Output of a DFT surrogate (not first-principles results).

When CaCr2O2(PO4)2 (P1) is calculated with ML-r²SCAN+U, the stiffness matrix element C12 is 72 GPa.
When Sr2Mo4AlGe3 (P-4m2) is calculated with ML-DFT (r2SCAN), the ħω_p (intraband, unscreened) is 2.89 eV.
When ordered Hf3Sn0.75Ge0.25 (Pmmm, No. 47) is calculated with ML-DFT (r2SCAN), the density of states at the Fermi level is 0.96 per eV per atom.
When C10H8Br2HgCo2S2 (C2/c, No. 15) is calculated with ML-hybrid DFT (HSE06), the estimated SOC-corrected minimum direct gap is 3.01 eV.
We ran ML-r²SCAN shifted to the HSE06 gap on chromium ferrite (Fe2CrO4) (Cm, No. 8) and found that its long-wavelength index of refraction is 2.40.
We ran ML-DFT (r2SCAN) on NaGaSiO4 (P21/m, No. 11) and found that its volume is 12.2 A^3/atom.
We ran ML-r²SCAN and r²SCAN+rVV10 on ordered Cd0.75Zn0.25O (P21, No. 4) and found that its optical anisotropy Δn is 0.020.
We ran ML-r²SCAN+U and HSE06 on CaV9SbMoO27 (C2/c, No. 15) and found that its αel is 55.0 Å³ per formula unit.
We ran ML-DFT (r2SCAN) on Gd2MgTiO (P4/mmm, No. 123) and found that its volume is 20.4 A^3/atom.
We ran ML-DFT (r2SCAN) on TiVCr4 (P4/mmm, No. 123) and found that its interband contribution to ε2 at 5 eV is 10.1.
When SrCuSn (P63/mmc) is calculated with ML-DFT (r2SCAN), the stiffness matrix element C13 is 26 GPa.
We ran ML-DFT (r2SCAN) on Y3AgAl3SnGe (P-6, No. 174) and found that its ν is 0.267.
We ran ML-r²SCAN+rVV10 on amorphous Si66C34 at 2.833 g/cm³ (remark: a learned potential made the glass; the potential biases the coordination) and found that its CN_avg is 4.0.
We ran ML-r²SCAN shifted to the HSE06 gap on Nd3CdGeAs5O15 (I-43m, No. 217) and found that its threshold energy for direct absorption of 10 per micrometer is 5.19 eV.
When double perovskite NaBa2ReO6 is calculated with ML-DFT (r2SCAN), the first-moment Debye temperature is 589 K.
We ran ML-r²SCAN+rVV10 with HSE06 band edges on P-3m1 ZrS2(0001) on P63cm YInO3(11-20) and found that its CBO (ZrS2 − YInO3) is -2.04 eV.
When Mg5Si4P (P4/mmm, No. 123) is calculated with ML-DFT (r2SCAN), the stiffness matrix element C66 is 39.3 GPa.
When YRu2BN (Cmcm, No. 63) is calculated with ML-DFT (r2SCAN), the small-sphere absorption in water over the 700–1350 nm range is 5.03 μm²/μm³.
We ran ML-DFT (r2SCAN) on Y2Pd4AgSn3 (P-4m2, No. 115) and found that its optical reflectivity R at 550 nm is 47.2 %.
When Ta8Ir (I4/mmm) is calculated with ML-DFT (r2SCAN), the universal anisotropic index is 0.050.
We ran ML-DFT (r2SCAN) on calcium pyrovanadate (Ca2V2O7) (C2/m, No. 12) (300 K) and found that its median group velocity vg of the heat carriers is 3.05 km/s.
When a (110) slab of Rb3FeO3 (C2/m, No. 12) is calculated with ML-r²SCAN+U, the mean tensile surface stress (τ11 + τ22)/2 is 0.40 N/m.
We ran ML-DFT (r2SCAN) on MgAg2S2 (P-3m1, No. 164) and found that its vibrational free energy at 50 K is 27.0 meV/atom.
When Cmce BaSiN2 (010) grown on P63/mmc tantalum disulfide (0001) is calculated with ML-r²SCAN+rVV10, the shortest nearest-neighbour distance across the interface is 3.20 Å.